Learned estimates of DFT results for known or invented materials (not simulated directly).

ML-r²SCAN shifted to the HSE06 gap run on Li4AlRh3S8 (R-3m) finished: ordinary refractive index at 589 nm = 3.39
ML-r²SCAN shifted to the HSE06 gap run on trigonal FrHfIO6 (P312) finished: ordinary refractive index at 589 nm = 1.81
ML-r²SCAN shifted to the HSE06 gap run on trigonal RaVTeO6 (P-31c) finished: ordinary refractive index at 589 nm = 2.01
ML-r²SCAN+U shifted to the HSE06 gap run on trigonal CaMg(PO4)2 (P-3) finished: ordinary refractive index at 589 nm = 1.66
ML-r²SCAN+U shifted to the HSE06 gap run on trigonal Cs2Fe(SbO4)2 (P-3) finished: ordinary refractive index at 589 nm = 2.09
ML-r²SCAN+U shifted to the HSE06 gap run on tetragonal AgCdF4 (I41md) finished: ordinary refractive index at 589 nm = 1.84
ML-r²SCAN shifted to the HSE06 gap run on tetragonal Li2ZnGeTe4 (I-4) finished: ordinary refractive index at 589 nm = 3.19
ML-r²SCAN shifted to the HSE06 gap run on PuThN3H (P3m1) finished: ordinary refractive index at 589 nm = 3.38
ML-r²SCAN+rVV10 shifted to the HSE06 gap run on tetragonal V3O6(SbO4) (P-4m2) finished: ordinary refractive index at 589 nm = 2.44
ML-r²SCAN+rVV10 shifted to the HSE06 gap run on rhombohedral Ba2AgO2Cl (R-3m) finished: ordinary refractive index at 589 nm = 1.93
ML-r²SCAN+U shifted to the HSE06 gap run on rhombohedral VTlF6 (R-3) finished: ordinary refractive index at 589 nm = 1.79
ML-r²SCAN+rVV10 shifted to the HSE06 gap run on trigonal LiPbBiCl6 (P-31c) finished: ordinary refractive index at 589 nm = 2.10
ML-r²SCAN shifted to the HSE06 gap run on AgTi2(AsO4)3 (R-3c) finished: ordinary refractive index at 589 nm = 1.95
ML-r²SCAN shifted to the HSE06 gap run on KSr3Pb3Cl13 (R3) finished: ordinary refractive index at 589 nm = 1.85
ML-r²SCAN+rVV10 shifted to the HSE06 gap run on tetragonal K2RbPr3Te12 (P4/nbm) finished: ordinary refractive index at 589 nm = 4.50
ML-r²SCAN shifted to the HSE06 gap run on rhombohedral Cs8Ga11Cl (R-3c) finished: ordinary refractive index at 589 nm = 4.07